A fitted model's guesses (not calculations):

A neutral O vacancy in Ca2CuFeO3Se (space group P4/nmm) (O-rich) was studied in ML-r2SCAN meta-GGA, where its E_form equals 4.41 eV.

an AuCu3-type TmIn3(111)/trigonal SrZn2P2(10-11) stack was studied in ML-r2SCAN+rVV10 with HSE06 band edges (remark: this method failed a lab check; 4f levels left out), where its n-type SBH equals 0.69 eV.

a cubic Pd3Sn(110)/orthorhombic MoO3(100) stack was studied in ML-r2SCAN+rVV10 with HSE06 band edges (remark: this method failed a lab check), where its n-type SBH equals 0.27 eV.

ordered CdSe0.25S0.75 (space group P-43m) was studied in ML-r2SCAN meta-GGA, where its high-frequency dielectric constant equals 5.74.

an InAs/Al0.375Ga0.625As0.3125Sb0.6875 heterostructure on a (001) GaSb substrate was studied in ML-HSE06+SOC (remark: this method failed a lab check), where its Ec(Al0.375Ga0.625As0.3125Sb0.6875) - Ec(InAs) equals 0.92 eV.

melt-quenched amorphous CoHfP (atomic ratio Co:Hf:P = 63:13:24) was studied in ML-r2SCAN meta-GGA (remark: a learned potential made the glass), where its E_form equals -0.37 eV atom⁻¹.

Within an ML model of the study of adsorption in HSE06 (starting from r2SCAN's structures), a (10-14)-oriented surface of Ti-V-In compound Ti2V11In (space group R-3m) is found to have a hybrid-DFT (HSE06) adsorption energy for *Cl of -2.79 eV.

Within an ML model of a dielectric-dependent hybrid+SOC, a Ba0.5Pb0.5SnO3/LaInO3 heterostructure on a (001) KTa0.25Nb0.75O3 substrate (remark: this method failed a lab check) is found to have an Ec(LaInO3) - Ec(Ba0.5Pb0.5SnO3) of 1.84 eV.